{"compound": "SrSn3Te4", "space_group": "Pm", "method": "ML-r²SCAN+rVV10", "modulus of rigidity [GPa]": 17.6}
{"compound": "Zr3InN", "space_group": "Pm-3m", "method": "ML-DFT (LDA)", "bulk modulus K [GPa]": 161}
{"compound": "GeCr2O4", "space_group": "Fd-3m", "system": "(100) surface", "method": "ML-DFT (r2SCAN)", "IP [eV]": 4.76}
{"compound": "AgZnAsS3", "space_group": "Cc", "system": "at 300 K", "method": "ML-DFT (r2SCAN)", "monoisotopic lattice thermal conductivity [W m⁻¹ K⁻¹]": 0.82}